| formula | functional | remark | n-type Schottky barrier [eV] |
|---|---|---|---|
| Hf2Ga3 on Ge(111) | ML-r²SCAN with HSE06 band edges | this method failed a lab check | 0.53 |